ML-r2SCAN predicts that In20Ni3Pd2Ru15 in #47 has a bare plasma frequency ωpl of 3.5 eV.
ML-r2SCAN predicts that LaPdSi in #14 has a bare plasma frequency ωpl of 1.8 eV.
ML-r2SCAN gives ScCr2Rh in #59 a bare plasma frequency ωpl of 2.2 eV.
ML-r2SCAN predicts that MgPd5Te4 in #5 has a bare plasma frequency ωpl of 3.0 eV.
ML-r2SCAN gives HfAgMg in #187 a bare plasma frequency ωpl of 4.8 eV.
ML-r2SCAN predicts that Y6Ni16Si7 in #225 has a bare plasma frequency ωpl of 2.1 eV.
ML-r2SCAN predicts that Sc2TcCu in #123 has a bare plasma frequency ωpl of 4.8 eV.
ML-r2SCAN gives CaLa2Mg5 in I4/mmm a bare plasma frequency ωpl of 3.0 eV.
ML-r2SCAN gives La5SnSi2 in #140 a bare plasma frequency ωpl of 1.7 eV.
ML-r2SCAN gives Fe3Hf in #123 a bare plasma frequency ωpl of 4.5 eV.
ML-r2SCAN predicts that Sr3SnGe3 in #63 has a r2SCAN plasma frequency of 2.3 eV.
ML-r2SCAN predicts that Fe3Au6Al in #11 has a bare plasma frequency ωpl of 4.3 eV.
ML-r2SCAN gives Mn2Ni3Si3 in #229 a bare plasma frequency ωpl of 2.4 eV.
ML-r2SCAN+rVV10 predicts that As8Se9 in #166 has a bare plasma frequency ωpl of 0.5 eV.
ML-r2SCAN gives PrCrMnC2 in I-4m2 a bare plasma frequency ωpl of 3.3 eV.
ML-r2SCAN gives Ca2RhSi in #11 a bare plasma frequency ωpl of 3.5 eV.